Properties predicted by machine learning for materials that may not exist (not calculations):

Cs8Na7B3As8 (space group C2/c)
functional: ML-r²SCAN+rVV10
predicted VBM–CBM gap: 1.52 eV

Ac3Ti3GeSb2As3Se22 (space group P-1, triclinic)
functional: ML-r2SCAN meta-GGA
predicted VBM–CBM gap: 1.18 eV